# Learned estimates of DFT results (not calculations)

[ML-r2SCAN+rVV10] glassy Si₀.₆Bi₀.₄O₁.₈ (remark: a learned potential made the glass): Young's modulus = 56 GPa
[ML-DFT (PBEsol)] calcium bismuth iridium oxide CaBi₂IrO₈ (space group Cmmm): energy of formation = -1.2 eV/atom
[ML-r2SCAN meta-GGA] amorphous SiO2/HfO2 with an oxide layer of Tl (remark: a learned potential made the glass; this method failed a lab check; the HfO2 is largely crystalline): threshold shift = -1.16 V
[ML-r2SCAN meta-GGA] Ta-Cr-Ag-Pd compound TaCrAg₉Pd₄ (space group P1): bulk modulus = 127 GPa
[ML-r2SCAN with HSE06's shift] amorphous Si54Y35Ni11 oxynitride with 52% N (remark: a learned potential made the glass; this method failed a lab check): predicted Tauc gap = 3.9 eV
[ML-r2SCAN meta-GGA] C₄H₁₆Cd₂O₁₅S (space group C2/c) (remark: without LO-TO splitting): top optical phonon = 3654 cm-1
[ML-r2SCAN with HSE06's shift] glassy Ta₀.₄₇Sn₀.₃₂Zr₀.₂₁O₂.₂₃₅ (remark: a learned potential made the glass; this method failed a lab check): predicted Tauc gap = 4.4 eV
[ML-r2SCAN meta-GGA] crystalline Ga gate electrode on a-Al₂O₃, with 2 interfacial O atoms per nm² (remark: a learned potential made the glass; this method failed a lab check): effective work function = 4.4 eV
[ML-r2SCAN+rVV10 with HSE06 band edges] orthorhombic Nb₃B₄(001)/SiC(110) [F4̄3m] (remark: this method failed a lab check): electron barrier = 0.7 eV
[ML-HSE06 hybrid DFT] glassy Si₀.₃₃Sc₀.₃₃Al₀.₂₄Ti₀.₁O₁.₇₁₅ (remark: a learned potential made the glass): predicted gap with tail states = 4.7 eV
[ML-r2SCAN meta-GGA] Sr₈Ge₈IrPt₇O₄₀ (space group I4mm): mean linear thermal expansion at 300 K = 6 ppm/K
[ML-r2SCAN+rVV10] amorphous Si33H48N19 at 2.060 g/cm³ (remark: a learned potential made the glass): formation energy = -0.3 eV/atom
[ML-r2SCAN+rVV10] CuZn(110) bonded to LaInO₃(001) (remark: this method failed a lab check): work of separation = 1.4 J/m²
[ML-r2SCAN+rVV10] glassy La₀.₆₃Hf₀.₂₈Sc₀.₀₉O₁.₆₄ (remark: a learned potential made the glass): formation energy = -3.7 eV/atom
[ML-DFT-LDA] Si₃₁C (space group I4̄3m), (1 1 0) face: surface energy = 1.7 J/m2
[ML-r2SCAN meta-GGA] Ba2ZnMn (space group Fm-3m): predicted band gap = 0.0 eV
[ML-r2SCAN meta-GGA] Pb-Sn compound PbSn₂ (space group C2/m), (0 0 1) face: work function = 4.1 eV
[ML-r2SCAN+rVV10] two-layer ScOCl (remark: this method failed a lab check): work of separation = 0.21 J/m²
[ML-RPBE] Cu-Al compound Cu₃Al (space group Fm3̄m), (1 1 0) face: adsorption energy of C by RPBE = 3.2 eV
[ML-r2SCAN+rVV10] Cu(111) bonded to LiYF₄(101) (remark: this method failed a lab check): work of separation = 0.4 J/m²
[ML-r2SCAN+rVV10] glassy Si₀.₈₂Al₀.₁₂Bi₀.₀₆O₁.₉₁ (remark: a learned potential made the glass): density = 2.6 g/cm³
[ML-r2SCAN+rVV10 with HSE06 band edges] film of hexagonal BN(0001) on tetragonal CaWO₄(101), fit 2: valence offset (film less substrate) = 0.2 eV
[ML-HSE06 hybrid DFT] Au2HfS3 (space group P1): predicted band gap = 1.2 eV
[ML-r2SCAN+rVV10] monolayer BiOI on Sn(100): unrelaxed work of separation = 0.3 J/m²